Values estimated by a neural network for known or invented materials

We ran ML-r²SCAN+rVV10 on tetragonal Tl2Sc2Ga2O (No. 139) and found that its energy of formation is -1.0 eV per atom.
We ran ML-r²SCAN+rVV10 on Sr32.1Hf9.4Al3.1O55.5 glass (remark: a learned potential made the glass) and found that its density is 5.4 g/cm³.
When the hexagonal Hf4CuGaC2(0001) surface (No. 187) is calculated with an ML model of the study of adsorption in HSE06+D4 (starting from r²SCAN's structures), the adsorption energy of H by HSE06+D4 is -1.6 eV.
When the tetragonal GaTiO(1 0 0) surface (No. 129) is calculated with ML-r²SCAN, the surface energy is 1.2 J/m².